{"compound": "BaLa2O5Zn", "space_group": "I4/mcm", "system": "(112) slab", "method": "an ML model of the study of adsorption in HSE06 (starting from r²SCAN's structures)", "HSE06 adsorption energy of CO [eV]": -0.72}
{"compound": "CoNiGa2", "space_group": "P4/mmm", "system": "(001) surface", "method": "ML-RPBE", "RPBE E_ad(CH3) [eV]": 0.72}
{"compound": "Fe2Ga3O12", "space_group": "P21/c", "system": "(001) slab", "method": "ML-RPBE", "RPBE E_ad(CO) [eV]": -0.51}
{"compound": "TiPtCa2", "space_group": "Cmmm", "system": "(021) surface", "method": "an ML model of the study of adsorption in HSE06+D4 (starting from r²SCAN's structures)", "HSE06-D4 adsorption energy of CH3 [eV]": -0.13}